These notes report only estimates from a machine-learned model of what the named methods would give, not calculations or measurements. Some random noise has been added.

Estimated interface segregation energy (lowest-energy interface site minus semiconductor bulk site) for an interstitial H atom at the Si(111) face beneath a layer of Mo (remark: an idealized interface) (surrogate r2SCAN): about -1.7 eV.
With surrogate HSE06, the binding energy (separated minus paired, all defects neutral) for the As-on-Ge substitution and Zr substituting for Ge side by side in Ge is about 1.2 eV.
The surrogate r2SCAN data give the solute segregation energy (energy with the dopant at its preferred interface site less that with it in the semiconductor) for the F interstitial at the interface of Sr (fcc) on Si(110) (remark: an idealized interface) as -3.95 eV.
When Sr on the Ge sublattice and the W_i defect on neighbouring sites in SiGe, ordered as zinc blende (the real alloy is random) is treated with surrogate HSE06, the binding energy (neutral pair relative to its separate neutral parts, positive if bound) is 2.21 eV.
Surrogate HSE06 | the Cl interstitial bound to a vacancy whose nearest neighbours include four Zn in silicon | interstitial trapping energy (energy before capture minus energy after, neutral charge states throughout) | 5.5 eV
Surrogate HSE06 puts the binding energy (separated minus paired, all defects neutral) for the 1NN complex of one As atom in place of a host Ge atom with Sc at a site normally held by Si in SiGe at 2.1 eV.
Surrogate HSE06 | an added Ru atom on top of the layer next to F occupying one Se site in monolayer MoSe2 | defect-pair binding energy (all species neutral, positive for attraction) | 1.05 eV
For the pair dissociation energy (energy needed to split the neutral pair into isolated neutral defects) of a pair of adjacent defects in GaSb (F-43m) comprising substitutional As on the Ga site and a single Sc interstitial, surrogate HSE06 yields 0.49 eV.
Density functional theory with surrogate r2SCAN+rVV10 puts the relaxed interfacial work of separation for an overlayer of Au(111) on B-ended CuAl2-type W2B(001) with 7.6 atoms of Cr per square nanometre at the buried interface (remark: this method has passed no lab check, and failed one on pairs that react) at 3.4 J/m².
If you need the segregation energy (dopant energy at the best interface site minus that inside the semiconductor) for the W interstitial at the Tl/Ge(111) interface (remark: an idealized interface), surrogate r2SCAN gives -1.7 eV.
Surrogate r2SCAN relaxed separation work (lower of the values for leaving the impurity on the film or on the substrate) for an overlayer of Al(111) on B-ended AlB2(0001) (aluminium diboride structure) with Zr at 0.62 monolayer coverage at the buried interface (remark: not checked against measurements): 2.8 J/m2.
Going by surrogate r2SCAN, the relaxed separation work (lower of the values for leaving the impurity on the film or on the substrate) for a film of Cr(110) on rock salt-type KCl(110) with Mn at a coverage of 0.33 ML at the interface (remark: not checked against measurements) should be 0.65 J/m².
Surrogate r2SCAN puts the bulk-to-interface transfer energy (dopant energy at the best interface site minus that in the semiconductor) for interstitial Cr at the interface that Si(001) forms with amorphous Al0.6Ti0.4O1.7 (remark: an idealized interface; a learned potential made the glass) at about -0.2 eV.
For a system consisting of the In_Si substitutional defect placed at the amorphous Y0.8Al0.2O1.5-on-Si(001) interface (remark: an idealized interface; a learned potential made the glass), the surrogate r2SCAN segregation energy (minimum dopant energy over interface sites minus its energy within the semiconductor) is about -0.03 eV.
This section concerns Tl(0001) on Al-ended AlB2(0001) (aluminium diboride structure) with H at a dose of 4.3e14 cm^-2 where the two meet (remark: this method has passed no lab check, and failed one on pairs that react), whose relaxed film-substrate work of separation in surrogate r2SCAN+rVV10 is 0.82 J/m2.
For interstitial Ru taken up by a vacancy on the Ge sublattice in SiGe, ordered as zinc blende (the real alloy is random) (remark: all defects neutral), the binding energy at the surrogate HSE06 level of theory is 3.5 eV.
